Estimated by a model fitted to DFT

Within ML-predicted HSE06, a nearest-neighbor pair of a F_O substitution and a Cd atom occupying a Si site in α-quartz SiO2 is found to have a complex binding energy, Cd_Si(-1) + F_O(+1) → Cd_Si–F_O(0) of 2.85 eV.
The Br_N-Hf_Ga complex in wurtzite GaN was studied in ML-HSE06, where its binding energy with pair and constituents neutral equals 0.19 eV.
As on Si's site next to Ca on Zr's site in zircon, ZrSiO4 was studied in ML-predicted HSE06, where its binding energy (attraction positive) for As_Si(+1) + Ca_Zr(0) → As_Si–Ca_Zr(+1) equals 0.27 eV.
Within ML-HSE06, an extra, interstitial Be atom beside a C atom occupying an O site in monoclinic HfO2 (remark: shallow levels aren't counted) is found to have a distance of the +6/+2 level below the conduction band of 3.46 eV.
Within ML-estimated HSE06, the C_N-Te_N pair in wurtzite AlN (space group P63mc) (remark: shallow levels aren't counted) is found to have a thermodynamic +4/+3 level above the valence band of 0.11 eV.
S substituting for O beside substitutional S on the O sublattice in bixbyite In2O3 (space group Ia-3) was studied in surrogate HSE06, where its neutral binding energy equals 0.21 eV.
Within ML-HSE06, Cr interstitial, q = +2 in CaF2 (fluorite-type) is found to have a long-range migration barrier of 1.79 eV.
Within estimated HSE06, Si on Ga's site next to interstitial Cu in β-Ga2O3 is found to have a complex binding energy, Si_Ga(+1) + Cu_i(+1) → Si_Ga–Cu_i(+2) of -0.27 eV.
Within surrogate HSE06, B on Zr's site next to W on Hf's site in HfZrO4 (space group Pc) (an ordered alloy) is found to have an energy gain upon B_Zr(-1) + W_Hf(-3) → B_Zr–W_Hf(-4) of 0.08 eV.
Within ML-estimated HSE06, migration of interstitial As in Al2O3 (space group R-3c) (corundum, charge +1) is found to have an activation energy for migration of 2.18 eV.
Within ML-estimated HSE06, the I_C-N_C complex in 4H-SiC (remark: shallow levels aren't counted) is found to have a 0/-1 ionization level above the VBM of 3.1 eV.
Vacancy-assisted Cu on N sites (with V_N) in TaN (space group P-6m2) (WC-type) was studied in ML-predicted r2SCAN, where its migration energy equals 4.71 eV.
Se on Si's site next to interstitial vanadium (V, which isn't a vacancy) in diamond cubic Si (space group Fd-3m) was studied in estimated HSE06, where its association energy ((Se_Si-vanadium_i) (q = +1) from Se_Si (q = 0) + vanadium_i (q = +1), > 0 is attractive) equals 1.23 eV.
Within ML-predicted HSE06, Mg on Si's site next to Zr on Si's site in β-Si3N4 (space group P63/m) is found to have a binding energy of the pair in charge state -2 of 0.06 eV.
Within ML-predicted HSE06, substitutional Ag on the Mg site paired with the H_i defect at nearest-neighbour distance in rock-salt MgO is found to have a complex binding energy for total charge +1 of 0.4 eV.
The 1NN complex of the F_O substitutional defect with a single Ba atom replacing Be in wurtzite BeO (space group P63mc) was studied in ML-predicted HSE06, where its binding energy (positive if they attract) (Fermi level at the conduction band's bottom) equals 1.78 eV.
Interstitial N diffusion in YF3 (space group Pnma) (orthorhombic, charge +1) was studied in ML-predicted r2SCAN, where its migration barrier equals 0.96 eV.
The Na_Zn-Re_Zn complex in sphalerite (ZnS) was studied in surrogate HSE06, where its binding energy of the 0 complex equals 0.56 eV.
The 1NN complex of substitutional N on the C site with substitutional F on the C site in C (space group Fd-3m) was studied in surrogate HSE06, where its binding energy with pair and constituents neutral equals 4.98 eV.
A vacant Ga site beside Ge substituting for Ga in InGaZnO4 (space group P2/m) (an ordered alloy) was studied in ML-HSE06, where its reaction energy gain for Ge_Ga(+1) + v_Ga(0) + h⁺ → Ge_Ga–v_Ga(+2) equals 0.38 eV.
Within ML-estimated r2SCAN, antimony migration by the interstitial mechanism in Y3Al5O12 (space group Ia-3d) (garnet, charge -1) is found to have an activation energy for migration of 0.72 eV.
Within ML-HSE06, As on Ga's site next to Ti on Ga's site in zinc-blende GaP (remark: shallow levels aren't counted) is found to have a ε(0/-1) referenced to the valence band edge of 1.93 eV.
Interstitial N atoms with charge -1 in LiTaO3 (rhombohedral) was studied in estimated r2SCAN, where its diffusion barrier equals 0.88 eV.
Within estimated r2SCAN, the Sc_Si-V_Si pair in TiSi2 (space group Fddd) (C54) is found to have a migration energy of 1.47 eV.
Be on interstitial sites [+2] in rhombohedral YOF was studied in ML-r2SCAN, where its migration barrier equals 0.98 eV.
Within ML-estimated HSE06, a single In atom replacing Ga and Al occupying one Ga site side by side in zinc-blende GaAs is found to have a charge-conserving binding energy for Al_Ga(0) + In_Ga(0) → Al_Ga–In_Ga(0) of -0.01 eV.
Within surrogate r2SCAN, Mo_int in charge state +4 in TiO2 (space group I41/amd) (anatase) is found to have a migration barrier of 1.76 eV.
Within ML-predicted HSE06, a chlorine atom occupying an arsenic site next to silicon substituting for aluminum in zinc-blende AlAs is found to have a binding energy in the neutral charge state of 0.73 eV.
Hf on the W sublattice directly beside Lu on the W sublattice in 2H-WS2 (space group P63/mmc) was studied in estimated HSE06, where its binding energy with the Fermi level at the conduction band's bottom equals -0.97 eV.
Within estimated r2SCAN, interstitial As in charge state +1 in LaAlO3 (space group R-3c) (rhombohedral) is found to have a hopping barrier for long-range diffusion of 1.37 eV.
The Si_Zr-Zr_i complex in monoclinic ZrO2 was studied in estimated HSE06, where its binding energy at E_F = mid-gap equals 1.6 eV.
Al on Sn's site next to interstitial Mn in rutile SnO2 was studied in ML-predicted HSE06 (remark: shallow levels aren't counted), where its +1/0 level, VBM-referenced equals 2.68 eV.